crystal & symmetry & theory & distance to the next valence band of its spin [eV] \\
\hline
Co(SO$_{4}$)$_{2}$ & C2/m & ML-r2SCAN+U & 0.044 \\
AcLiFe(PO$_{4}$)F & Pnma & ML-r2SCAN+U & 0.000 \\
Ba2ZnCuCr2F14 & P1 & ML-r2SCAN+U & 0.018 \\
Rb$_{3}$Np$_{2}$AcTe$_{6}$ & C2/m & ML-r2SCAN+rVV10 & 0.014 \\